Approximate values: calculated results with some random noise added.

Note on R-3m NaErS2(0001) on P-3m1 CaMg2Bi2(0001): W_sep with approximate r²SCAN+rVV10 is about 0.20 J/m².
Note on Rh-doped Ta at 400 K: free energy of solute segregation to grain boundaries with approximate r²SCAN is about -0.24 eV.
Applied to a nearest-neighbor F_{S}–V_{S} pair in molybdenite (MoS2) (P63/mmc, No. 194) (remark: at or just beyond a band edge in HSE06), approximate r²SCAN gives the charge-state transition level (1-/2-) referenced to the VBM as 1.03 eV.
Note that the approximate HSE metastable acceptor ionization energy (0/1-) for a nearest-neighbor Al_{Zn}–O_{i} pair in Ga1 In1 O4 Zn1 (P2/m, No. 10, long-range-ordered alloy) is 2.30 eV.
As for the Ru(0001)/Ga-ended Ti2GaC(0001) interface (remark: this method failed its lab check), the W_sep with approximate r²SCAN+rVV10 comes out at about 4.67 J/m².
The approximate HSE number for the migration barrier along [1 0 0] of Ag migration by the interstitial mechanism in HfZrO4 (Pc, ordered ferroelectric, charge +1) is about 1.30 eV.
Estimated barrier height for holes going from Si0.375Ge0.53125Sn0.09375 to Ge for the Si0.375Ge0.53125Sn0.09375/Ge heterojunction on Ge(001) (approximate HSE06 + SOC): about -0.02 eV.
In the case of P41212 SiO2(101) on top of R-3 ZnPtF6(01-12), the barrier height for electrons going from ZnPtF6 to SiO2 from approximate r²SCAN+rVV10 with HSE06 band edges is about 3.33 eV.
With approximate r²SCAN, the migration barrier in all three dimensions for He migration by the interstitial mechanism in GaAs (F-43m, zinc-blende, charge 0) is about 0.64 eV.
Within the approximate HSE06 + SOC approximation, the barrier height for holes going from Al0.125Ga0.875As to AlAs0.5625P0.4375 for Al0.125Ga0.875As/AlAs0.5625P0.4375 on GaAs(001) takes the value about 0.63 eV.
